Estimated by a model fitted to DFT

surrogate r2SCAN+rVV10 run on rutile-type IrO₂(101)/trigonal CaMg₂N₂(101̄1) interface (remark: this method failed a lab check: work of separation) finished: ideal work of separation = 2.2 J m-2
surrogate r2SCAN+rVV10 run on cubic SrO(100)/orthorhombic FeSe₂(010) interface finished: ideal work of separation = 0.49 J m-2
surrogate r2SCAN+rVV10 run on orthorhombic Ca₂Si(100)/cubic C(111) interface finished: ideal work of separation = 1.75 J m-2
surrogate r2SCAN+rVV10 run on CrSi2-type TaGe₂(0001)/body-centered cubic Li(111) interface finished: ideal work of separation = 2.07 J m-2
surrogate r2SCAN+rVV10 run on In(101) on PtCoO₂(112̄0) (remark: this method has passed no lab check, and failed one on pairs that react) finished: ideal work of separation = 2.06 J m-2
surrogate r2SCAN+rVV10 run on cubic Nb₃Sn(110)/cubic Nb₃Pt(110) interface finished: ideal work of separation = 6.07 J m-2
surrogate r2SCAN+rVV10 run on orthorhombic Fe₃Al₂Si₄(010)/hexagonal Ti₃Se₄(101̄0) interface finished: ideal work of separation = 2.38 J m-2
surrogate r2SCAN+rVV10 run on cubic LaPt₂(110)/cubic TaIr₃(110) interface finished: ideal work of separation = 4.57 J m-2
surrogate r2SCAN+rVV10 run on R-3 Pd20Te7(11-20) on P-3m1 TiTe2(0001) finished: ideal work of separation = 0.92 J m-2
surrogate r2SCAN+rVV10 run on P4/mbm Nb3B2(100) on Fm-3m PmPo(100) finished: ideal work of separation = 2.36 J m-2
surrogate r2SCAN+rVV10 run on cubic CoSi₂(110)/cubic HfC(100) interface finished: ideal work of separation = 2.38 J m-2
surrogate r2SCAN+rVV10 run on P-4m2 InGaAs2(100) [zincblende (110)] on P31c Ge3N4(10-10) finished: ideal work of separation = 1.62 J m-2
surrogate r2SCAN+rVV10 run on cubic ScSe(100)/tetragonal CoGa₃(100) interface finished: ideal work of separation = 1.39 J m-2
surrogate r2SCAN+rVV10 run on full-Heusler Co₂FeSi(110)/hexagonal InN(112̄0) interface (remark: this method failed a lab check: work of separation) finished: ideal work of separation = 2.63 J m-2
surrogate r2SCAN+rVV10 run on P3121 IrGe4(0001) on I41md NbP(101) finished: ideal work of separation = 2.82 J m-2
surrogate r2SCAN+rVV10 run on P-6m2 WC(10-10) on R-3m PtCoO2(0001) finished: ideal work of separation = 5.85 J m-2
surrogate r2SCAN+rVV10 run on Ti(0001) on WSi₂(001) (remark: this method has passed no lab check, and failed one on pairs that react) finished: ideal work of separation = 4.65 J m-2
surrogate r2SCAN+rVV10 run on tetragonal Ba₂ZrO₄(001)/anticotunnite Cs₂S(001) interface finished: ideal work of separation = 0.35 J m-2
surrogate r2SCAN+rVV10 run on Rh(001) on C54-type TiSi₂(001) (remark: this method has passed no lab check, and failed one on pairs that react) finished: ideal work of separation = 5.34 J m-2
surrogate r2SCAN+rVV10 run on Sn(100) on Pd₂Si(0001) (remark: this method has passed no lab check, and failed one on pairs that react) finished: ideal work of separation = 2.01 J m-2
surrogate r2SCAN+rVV10 run on R-3m BaGeF6(11-20) on I4/mmm Ca4Bi2O(001) finished: ideal work of separation = 0.49 J m-2
surrogate r2SCAN+rVV10 run on Fe(110) on ZnGa2O4(001) (spinel structure) (remark: this method failed a lab check: a work of adhesion's change between two substrates) finished: ideal work of separation = 1.7 J m-2
surrogate r2SCAN+rVV10 run on Li(110) on Mo₂N(101) (remark: this method has passed no lab check, and failed one on pairs that react) finished: ideal work of separation = 2.51 J m-2
surrogate r2SCAN+rVV10 run on orthorhombic Ni₃B(010)/cubic LaNi₂(111) interface finished: ideal work of separation = 3.75 J m-2
surrogate r2SCAN+rVV10 run on tetragonal CuAl₂(110)/tetragonal Ni₂B(110) interface finished: ideal work of separation = 4.1 J m-2
surrogate r2SCAN+rVV10 run on cubic TiN(100)/cubic K₂SnCl₆(100) interface (remark: this method failed a lab check: work of separation) finished: ideal work of separation = 0.28 J m-2
surrogate r2SCAN+rVV10 run on CsCl-type HoMg(100)/tetragonal ZnCN₂(110) interface (remark: this method failed a lab check: work of separation) finished: ideal work of separation = 1.89 J m-2
surrogate r2SCAN+rVV10 run on Fm-3m ThP(100) on I4/mmm WSi2(101) finished: ideal work of separation = 2.23 J m-2
surrogate r2SCAN+rVV10 run on cubic LaMg(100)/cubic SrPd₂(100) interface finished: ideal work of separation = 2.46 J m-2
surrogate r2SCAN+rVV10 run on P4/nmm SrHCl(001) on I-42d CuInTe2(001) finished: ideal work of separation = 0.15 J m-2
surrogate r2SCAN+rVV10 run on high-temperature BaSiO₃(001)/tetragonal AgGaSe₂(101) interface finished: ideal work of separation = 0.46 J m-2
surrogate r2SCAN+rVV10 run on tetragonal CuAl₂(110)/cubic BaSnO₃(100) interface (remark: this method failed a lab check: work of separation) finished: ideal work of separation = 2.43 J m-2